A fitted model's guesses.

1. molybdenum (100)/1L lead iodide junction: ML-r2SCAN+rVV10 work of adhesion W_adh for rigid separation 2.60 J/m²
2. HfSiS/1L molybdenum disulfide junction: ML-r2SCAN+rVV10 work of adhesion W_adh for rigid separation 0.30 J/m²